Machine-learning estimates, not calculations

According to estimated r²SCAN+rVV10, the cubic ScS(100)/chalcopyrite AgGaTe$_2$(110) interface (remark: this method failed a lab check: work of separation) has an interface separation energy of 0.7 J m-2.
At the estimated r²SCAN+rVV10 level, the trigonal Ti$_2$O(0001)/hexagonal Zr$_5$Si$_3$(0001) interface shows an interface separation energy of 4.06 J m-2.
According to estimated r²SCAN+rVV10, P63/mmc Zn(0001) on Fd-3m Ge(110) (remark: this method failed a lab check: work of separation) has an interface separation energy of 1.25 J m-2.
At the estimated r²SCAN+rVV10 level, the hexagonal TaB$_2$(10-11)/C40 TaGe$_2$(0001) interface shows an interface separation energy of 3.06 J m-2.
At the estimated r²SCAN+rVV10 level, the tetragonal Zr$_3$Ge(100)/hexagonal MoS$_2$(0001) interface (remark: this method failed a lab check: work of separation) shows an interface separation energy of 1.66 J m-2.
According to estimated r²SCAN+rVV10, the tetragonal FePt(001)/tetragonal CoSn$_2$(100) interface has an interface separation energy of 3.01 J m-2.
According to estimated r²SCAN+rVV10, the monoclinic SrBi$_2$O$_4$(100)/tetragonal GeO$_2$(100) interface has an interface separation energy of 0.35 J m-2.
According to estimated r²SCAN+rVV10, the hexagonal Ta$_3$AlC$_2$(0001)/rhombohedral Al$_2$O$_3$(0001) interface (remark: this method failed a lab check: work of separation) has an interface separation energy of 1.55 J m-2.
According to estimated r²SCAN+rVV10, the orthorhombic Sn$_2$S$_3$(101)/orthorhombic LaGaO$_3$(100) interface has an interface separation energy of 0.32 J m-2.
At the estimated r²SCAN+rVV10 level, the rhombohedral RbTmS$_2$(0001)/hexagonal CaAgP(10-10) interface shows an interface separation energy of 1.12 J m-2.
According to estimated r²SCAN+rVV10, the delafossite PtCoO$_2$(11-20)/bcc V(110) interface has an interface separation energy of 4.76 J m-2.
According to estimated r²SCAN+rVV10, the orthorhombic Ni$_2$Ge(001)/ferroelectric orthorhombic ZrO$_2$(100) interface (remark: this method failed a lab check: work of separation) has an interface separation energy of 1.52 J m-2.